About these data: all values are estimated by a machine-learned model of the named method and are neither calculated nor measured. Some random noise has been added.

At the estimated HSE06 level, the binding energy (positive if they attract) (between neutral defects) for the selenium-arsenic pair (SeSi–AsSi) in zinc blende SiGe (F-43m, an ordered alloy) is 0.6 eV.
The estimated HSE06 data give the complex binding energy for neutral pair from neutral constituents (positive if bound) for a Fe_B-Bi_N pair in h-boron nitride as 4.12 eV.
We report the estimated r2SCAN+rVV10 relaxed separation energy per unit area for the Au(111)/LiTaO$_3$(10-10) (lithium niobate structure) interface with 12.1 S atoms per square nanometre (remark: this method failed a lab check: a work of adhesion's change between two substrates) as 0.4 J/m2.
Property: pairing energy (neutral pair from neutral constituents, isolated defects minus complex); system: the Ba–vacancy complex (Ba_Si–V_Ge) in zinc-blende SiGe (F-43m, chemically ordered alloy); estimated HSE06 value: 2.92 eV.
If estimated HSE06 is used for a Na–C defect pair (Na$_{i}$–C$_{O}$) in tetragonal SrTiO$_{3}$, the resulting binding energy (positive if they attract) (between neutral defects) is 2.8 eV.
Evaluating the binding energy E_b (neutral pair from neutral constituents, positive means attraction) for C on Al's site next to interstitial Fe in theta-Al2O3 (C2/m) with estimated HSE06 gives 3.65 eV.
Evaluating the energy of segregation (dopant at the optimal interface site minus dopant in the semiconductor) for one Cr atom in an interstitial position at the plane of contact between IrGe (MnP type) and SiGe(110) (remark: an idealized interface) with estimated r2SCAN gives -2.2 eV.
This section concerns a single Sc interstitial where Er$_5$Si$_3$ meets SiGe(001) (remark: an idealized interface), whose best-site segregation energy (interface minus semiconductor interior) in estimated r2SCAN is -2.8 eV.
The short answer is that the estimated r2SCAN interface segregation energy for the TiSi/Ge(111) heterointerface hosting Zn at a site normally held by Ge (remark: an idealized interface) is about -1.0 eV.
